Estimates from a network trained on simulations for known or invented materials.

## stack of two PtBr2 monolayers
ML-r2SCAN+rVV10 results
remark: this method failed a lab check
work of separation: 0.270 J/m²